Predictions of a model fitted to DFT for known or invented materials

Task: estimate the ML-DFT-r2SCAN result for a pair of C_Ta and Ta_C antisite defects in hexagonal CTa [P6̄m2, no. 187] (charge: 0).
Answer: defect formation energy E_form of a closely spaced antisite pair 15.01 eV